Compound	Symmetry	System	Functional	Remark	Result
CuHgPS4	Pna21	neutral V_S center, sulfur chemical potential at its upper limit	ML-r2SCAN+rVV10	-	ΔE_f 1.3 eV
WAlSe3	R3m	-	ML-HSE06	-	predicted energy band gap 1.7 eV
a-Y0.7Ca0.3O1.35/SiGe3	-	-	ML-r2SCAN with hybrid band edges	a learned potential made the glass; this method failed a lab check	conduction band discontinuity ΔE_c (positive if higher in Y0.7Ca0.3O1.35) 2.1 eV
TaCd–a-Al2O3 interface, with 2 interfacial O atoms per nm²	-	-	ML-r²SCAN	a learned potential made the glass	unrelaxed work of adhesion 1.6 J/m^2
SmNbO4	R3c	H_i center	ML-DD-RSH-CAM	further charges may be stable; 4f levels left out	(−/0) level relative to the valence band maximum 5.2 eV
KNa3WO5	C2/m	(11-1) surface	ML-r²SCAN	-	valence band maximum below the vacuum level 4.2 eV
Fe3W–a-HfSiO4 interface	-	-	ML-r²SCAN	a learned potential made the glass; this method failed a lab check	effective metal work function 4.4 eV
Sr7MgPd2O12	R32	evaluated at temperature T = 300 K	ML-r²SCAN	-	κ_lat without phonon-isotope scattering 4 W m⁻¹ K⁻¹